Surrogate-model predictions

## α-SnO in P4/nmm, Sn vacancy beside Si at an O site
surrogate HSE06 results
fixed-charge binding energy (q = +2): 3.89 eV